Surrogate-model predictions

When P63/mmc Os(10-11) on R-3c Zr3O(0001) is calculated with ML-estimated r²SCAN+rVV10, the ideal work of separation (W_sep) is 5.91 J m⁻².
When Im-3m Na(100) on Fm-3m CaO(100) is calculated with ML-estimated r²SCAN+rVV10 (remark: this method failed a lab check: work of separation), the ideal work of separation (W_sep) is 0.28 J m⁻².
When Pnma LaAsTe(001) on P3121 Se(10-10) is calculated with ML-estimated r²SCAN+rVV10, the ideal work of separation (W_sep) is 0.6 J m⁻².
When the orthorhombic FeAl3Si2(110)/rhombohedral RbNdSe2(10-14) interface is calculated with ML-estimated r²SCAN+rVV10 (remark: this method failed a lab check: work of separation), the ideal work of separation (W_sep) is 0.89 J m⁻².
We ran ML-estimated r²SCAN+rVV10 on the alumina(01−12) (corundum structure)/barium(110) interface (remark: this method failed a lab check: a work of adhesion's change between two substrates) and found that its separation work is 0.94 J m⁻².
We ran ML-estimated r²SCAN+rVV10 on the B2 thorium monotelluride (111)/cubic Cu3Au(110) interface and found that its ideal work of separation (W_sep) is 3.25 J m⁻².
We ran ML-estimated r²SCAN+rVV10 on the orthorhombic FeAl6(001)/pyrochlore bismuth ruthenate (111) interface and found that its ideal work of separation (W_sep) is 3.31 J m⁻².
We ran ML-estimated r²SCAN+rVV10 on Pnma LaLuO3(100) on R3m CsGeI3(11-20) and found that its ideal work of separation (W_sep) is 0.45 J m⁻².